# ML estimates for possibly hypothetical materials (not first-principles results)

Formula; Space group; Method; Interband ε2 (1 eV)
Ga₃HfCo₃; R3̄m; ML-r2SCAN; 32
SnZrCo₂; P3̄1m; ML-r2SCAN; 13